Learned estimates of DFT results:

ML-r2SCAN+rVV10 run on trigonal Br6ISeV3 (No. 156) finished: hole density of states mass = 6.2 m_e
ML-r2SCAN+rVV10 run on monoclinic AgAl2AsS3Te (No. 15) finished: hole density of states mass = 2.02 m_e
ML-r2SCAN+U run on orthorhombic Mn2O6Se (No. 57) finished: hole density of states mass = 3.20 m_e
ML-r2SCAN+rVV10 run on triclinic Br15K4Tl5 (No. 1) finished: hole density of states mass = 5.4 m_e
ML-DFT-r2SCAN run on TlBa2GaO5 (Ima2) finished: hole density of states mass = 1.65 m_e
ML-DFT-r2SCAN run on trigonal BaNpO6Zr (No. 163) finished: hole density of states mass = 22.4 m_e
ML-DFT-HSE06 run on Hf4NiS8N (Cc) finished: hole density of states mass = 1.76 m_e
ML-r2SCAN+U run on tetragonal AsFe2O6 (No. 88) finished: hole density of states mass = 6.9 m_e
ML-r2SCAN+rVV10 run on triclinic Ag2Hg3Rb2SSe4 (No. 1) finished: hole density of states mass = 1.73 m_e
ML-r2SCAN+U run on monoclinic Br6KRb2Y (No. 12) finished: hole density of states mass = 7.6 m_e
ML-r2SCAN+rVV10 run on monoclinic Cl13Cs2Na4SbTe (No. 5) finished: hole density of states mass = 14.3 m_e
ML-DFT-r2SCAN run on monoclinic SrAl2S4 (strontium thioaluminate) (No. 4) finished: hole density of states mass = 2.99 m_e